Estimated by a model fitted to DFT

According to ML-predicted r2SCAN, vacancy-assisted diffusion of substitutional S on Zr sites in NZr in Fm-3m, cubic (rock-salt) has a migration barrier of 3.17 eV.